Estimated by a model fitted to DFT

estimated r²SCAN+rVV10 predicts that Y6WO12(01-12) covered by MoSi2(001) (remark: this method failed a lab check: work of separation) has a work of separation of 1.45 J/m².
estimated r²SCAN+rVV10 gives Ag2O(110) covered by AgInS2(110) a work of separation of 1.24 J/m².
estimated r²SCAN+rVV10 gives Zr2Se(100) covered by ScGe2(010) a work of separation of 2.08 J/m².
estimated r²SCAN+rVV10 predicts that Sr2NBr(0001) covered by Ru(10-10) (remark: this method failed a lab check: work of separation) has a work of separation of 0.61 J/m².
estimated r²SCAN+rVV10 gives AlInAs2(100) [zincblende (110)] covered by Nb3Au(110) (remark: this method failed a lab check: work of separation) a work of separation of 2.78 J/m².
estimated r²SCAN+rVV10 predicts that In2Ge2O7(110) covered by YZn(111) (remark: this method failed a lab check: work of separation) has a work of separation of 2.69 J/m².
estimated r²SCAN+rVV10 predicts that LiGa(111) covered by TiAl3(001) has a work of separation of 1.65 J/m².
estimated r²SCAN+rVV10 gives Ru(0001) on C-ended Ti3AlC(001) (antiperovskite structure) (remark: this method has passed no lab check, and failed one on pairs that react) a work of separation of 4.51 J/m².
estimated r²SCAN+rVV10 gives Ba3SnO(100) covered by ZrSi(001) a work of separation of 1.29 J/m².
estimated r²SCAN+rVV10 predicts that CdP2(010) covered by MgGeN2(100) has a work of separation of 0.92 J/m².
estimated r²SCAN+rVV10 gives NbGa3(101) covered by ErMg(111) a work of separation of 2.99 J/m².
estimated r²SCAN+rVV10 predicts that Pd2B(010) covered by As(0001) has a work of separation of 1.3 J/m².
estimated r²SCAN+rVV10 gives Fd-3m HfW2(110) on Pm-3m Ba3SnO(100) a work of separation of 2.25 J/m².
estimated r²SCAN+rVV10 predicts that Pm-3m NiAl(110) on Fm-3m Co2MnGe(110) has a work of separation of 4.17 J/m².
estimated r²SCAN+rVV10 predicts that Fm-3m HoTe(100) on I41/amd ScPO4(110) (remark: this method failed a lab check: work of separation) has a work of separation of 0.73 J/m².
estimated r²SCAN+rVV10 predicts that BaZnF4(010) covered by PdAs2(110) (remark: this method failed a lab check: work of separation) has a work of separation of 0.46 J/m².